Machine-learning estimates, not calculations

| Crystal | Method | Remark | Result |
|---|---|---|---|
| ScTe(10-11) (P6_3/mmc)/MoP(0001) (P-6m2) junction | ML-predicted r2SCAN+rVV10 | - | interface separation energy 3.16 J/m^2 |
| Ni3Se2(01-12) (R32)/Ca3SnO(110) (Pm-3m) junction | ML-predicted r2SCAN+rVV10 | this method failed a lab check: work of separation | interface separation energy 1.42 J/m^2 |
| Pm-3n Nb3Ge(110) on Fm-3m RbH(110) | ML-predicted r2SCAN+rVV10 | this method failed a lab check: work of separation | interface separation energy 1.03 J/m^2 |
| ZnAs(100) (Pbca)/RbSmO2(10-14) (R-3m) junction | ML-predicted r2SCAN+rVV10 | - | interface separation energy 0.73 J/m^2 |
| Cu3Au(111) on top of B-terminated HfB2(0001) | ML-predicted r2SCAN+rVV10 | this method has passed no lab check, and failed one on pairs that react | work of interfacial separation per unit area 3.61 J/m^2 |
| Fm-3m LaH2(111) on Fm-3m AcH2(111) | ML-predicted r2SCAN+rVV10 | - | interface separation energy 1.57 J/m^2 |
| PdGa(111) (P2_13)/Sr2NI(0001) (R-3m) junction | ML-predicted r2SCAN+rVV10 | this method failed a lab check: work of separation | interface separation energy 0.55 J/m^2 |
| SrMoO4(001) (I4_1/a)/MgTe(11-20) (P6_3mc) junction | ML-predicted r2SCAN+rVV10 | - | interface separation energy 0.71 J/m^2 |
| TaB2(10-11) (P6/mmm)/PbSe(110) (Fm-3m) junction | ML-predicted r2SCAN+rVV10 | this method failed a lab check: work of separation | interface separation energy 1.12 J/m^2 |
| ZrB2(10-11) (P6/mmm)/W(100) (Im-3m) junction | ML-predicted r2SCAN+rVV10 | - | interface separation energy 4.82 J/m^2 |
| NdHg(111) (Pm-3m)/Pd13Te3(111) (Fd-3m) junction | ML-predicted r2SCAN+rVV10 | - | interface separation energy 3.51 J/m^2 |
| Ni(111) on W2B(101) (CuAl2 structure) | ML-predicted r2SCAN+rVV10 | this method has passed no lab check, and failed one on pairs that react | work of interfacial separation per unit area 5.01 J/m^2 |
| I4/m Ti5Te4(110) on Pnma Co2Si(100) | ML-predicted r2SCAN+rVV10 | - | interface separation energy 2.79 J/m^2 |
| CuAlTe2(110) (I-42d)/NbRuSb(110) (F-43m) junction | ML-predicted r2SCAN+rVV10 | - | interface separation energy 1.95 J/m^2 |
| Sn(100) on top of B2O3(01−11) | ML-predicted r2SCAN+rVV10 | this method failed a lab check: a work of adhesion's change between two substrates | work of interfacial separation per unit area 0.25 J/m^2 |
| LaGa2(10-12) (P6/mmm)/KNdS2(10-14) (R-3m) junction | ML-predicted r2SCAN+rVV10 | this method failed a lab check: work of separation | interface separation energy 1.13 J/m^2 |